Machine-learning estimates, not calculations

{"compound": "Na(110) on TaN(10−10) (tungsten carbide structure)", "method": "ML-r2SCAN+rVV10", "remark": "this method has passed no lab check, and failed one on pairs that react", "work of separation (WoS) [J m-2]": 1.36}
{"compound": "hexagonal Sc5Si3(0001)/WC-type ZrTe(11-20) junction", "method": "ML-r2SCAN+rVV10", "work of interfacial separation [J m-2]": 2.19}
{"compound": "tetragonal Ti4O5(100)/fcc Al(100) junction", "method": "ML-r2SCAN+rVV10", "work of interfacial separation [J m-2]": 1.84}
{"compound": "B2 TiTc(110)/β′-NbRu(101) junction", "method": "ML-r2SCAN+rVV10", "work of interfacial separation [J m-2]": 6}